Estimated by a model fitted to DFT

We ran ML-estimated r²SCAN+rVV10 on Pd(111) deposited on Ir$_{3}$Ge$_{7}$(110) and found that its interfacial work of separation is 3.51 J m-2.

We ran ML-estimated r²SCAN+rVV10 on Nb$_{2}$Se(001) deposited on BaTe$_{2}$(100) (remark: this method failed a lab check: work of separation) and found that its interfacial work of separation is 0.82 J m-2.

When Bi(01-12) deposited on Ti$_{3}$Al(0001) is calculated with ML-estimated r²SCAN+rVV10, the interfacial work of separation is 2.44 J m-2.

We ran ML-estimated r²SCAN+rVV10 on CuInSe$_{2}$(101) deposited on PbF$_{2}$(110) and found that its interfacial work of separation is 0.44 J m-2.

When Pm(0001) deposited on Ru$_{2}$Si(001) is calculated with ML-estimated r²SCAN+rVV10, the interfacial work of separation is 3.71 J m-2.

We ran ML-estimated r²SCAN+rVV10 on Ta$_{5}$N$_{6}$(0001) deposited on Pt$_{2}$B(0001) and found that its interfacial work of separation is 3.65 J m-2.

When Pnma TiB(001) on Fm-3m Th(110) is calculated with ML-estimated r²SCAN+rVV10, the interfacial work of separation is 3.53 J m-2.

We ran ML-estimated r²SCAN+rVV10 on a film of CoAl(110) on Ta-terminated CuAl2-type Ta$_{2}$B(001) (remark: this method has passed no lab check, and failed one on pairs that react) and found that its interfacial work of separation is 4.45 J m-2.

When a film of Sr(001) on rock salt-type VN(110) is calculated with ML-estimated r²SCAN+rVV10 (remark: this method has passed no lab check, and failed one on pairs that react), the interfacial work of separation is 2.21 J m-2.

When Ce(111) on La-ended La2SiO5(010) (X1 oxyorthosilicate structure) is calculated with ML-estimated r²SCAN+rVV10 (remark: this method failed a lab check: a work of adhesion's change between two substrates), the interfacial work of separation is 1.42 J m-2.

When PbTe(100) deposited on NdAlO$_{3}$(01-12) is calculated with ML-estimated r²SCAN+rVV10, the interfacial work of separation is 0.7 J m-2.

We ran ML-estimated r²SCAN+rVV10 on Pd$_{4}$S(100) deposited on Pb$_{2}$O$_{3}$(100) (remark: this method failed a lab check: work of separation) and found that its interfacial work of separation is 1.53 J m-2.

We ran ML-estimated r²SCAN+rVV10 on YSe(100) deposited on NdPt$_{2}$(100) and found that its interfacial work of separation is 2.15 J m-2.

When P4/nmm HfSiS(001) on I4/mmm In(001) is calculated with ML-estimated r²SCAN+rVV10, the interfacial work of separation is 0.42 J m-2.

When Nb(111) deposited on ZrTe$_{2}$(0001) is calculated with ML-estimated r²SCAN+rVV10, the interfacial work of separation is 1.88 J m-2.

We ran ML-estimated r²SCAN+rVV10 on I4/mmm La2BiO2(103) on Fm-3m Be2C(111) (remark: this method failed a lab check: work of separation) and found that its interfacial work of separation is 0.92 J m-2.

We ran ML-estimated r²SCAN+rVV10 on PdTe(10-10) deposited on ThCl$_{4}$(101) (remark: this method failed a lab check: work of separation) and found that its interfacial work of separation is 0.26 J m-2.

We ran ML-estimated r²SCAN+rVV10 on a film of Mg(0001) on Hf-terminated aluminium diboride-type HfB$_{2}$(0001) (remark: this method has passed no lab check, and failed one on pairs that react) and found that its interfacial work of separation is 2.63 J m-2.

We ran ML-estimated r²SCAN+rVV10 on cubic La(111) deposited on MgAu(100) and found that its interfacial work of separation is 2.75 J m-2.

We ran ML-estimated r²SCAN+rVV10 on Ir$_{2}$P(100) deposited on BaI$_{2}$(100) (remark: this method failed a lab check: work of separation) and found that its interfacial work of separation is 0.73 J m-2.

We ran ML-estimated r²SCAN+rVV10 on P-4m2 HgCdTe2(001) [zincblende (100)] on Fm-3m KH(100) and found that its interfacial work of separation is 0.45 J m-2.

When Ti$_{5}$Si$_{4}$(100) deposited on YSF(0001) is calculated with ML-estimated r²SCAN+rVV10 (remark: this method failed a lab check: work of separation), the interfacial work of separation is 1.33 J m-2.

When Rb$_{2}$PbCl$_{6}$(111) deposited on BeSe(111)A is calculated with ML-estimated r²SCAN+rVV10, the interfacial work of separation is 1.04 J m-2.

We ran ML-estimated r²SCAN+rVV10 on a film of Mg(0001) on fluorite-type PbF$_{2}$(111) (remark: this method failed a lab check: a work of adhesion's change between two substrates) and found that its interfacial work of separation is 0.75 J m-2.

We ran ML-estimated r²SCAN+rVV10 on MgB$_{4}$(100) deposited on SrMg$_{2}$As$_{2}$(0001) and found that its interfacial work of separation is 1.17 J m-2.

When BaMoO$_{3}$(100) deposited on CuAl(001) is calculated with ML-estimated r²SCAN+rVV10, the interfacial work of separation is 2.67 J m-2.

When Fm-3m ThN(100) on P63mc AlN(11-20) is calculated with ML-estimated r²SCAN+rVV10 (remark: this method failed a lab check: work of separation), the interfacial work of separation is 3.06 J m-2.

When HfIr$_{3}$(100) deposited on NbIr(101) is calculated with ML-estimated r²SCAN+rVV10, the interfacial work of separation is 5.65 J m-2.

When LaMg$_{3}$(111) deposited on BeO(11-20) is calculated with ML-estimated r²SCAN+rVV10 (remark: this method failed a lab check: work of separation), the interfacial work of separation is 0.71 J m-2.

When Y$_{2}$C(0001) deposited on Ba$_{2}$Bi$_{2}$O$_{5}$(100) is calculated with ML-estimated r²SCAN+rVV10 (remark: this method failed a lab check: work of separation), the interfacial work of separation is 3.19 J m-2.

We ran ML-estimated r²SCAN+rVV10 on Ir$_{2}$Si(001) deposited on WC(10-10) and found that its interfacial work of separation is 4.23 J m-2.

When BiInO$_{3}$(010) deposited on CoCr$_{2}$O$_{4}$(110) is calculated with ML-estimated r²SCAN+rVV10, the interfacial work of separation is 2.32 J m-2.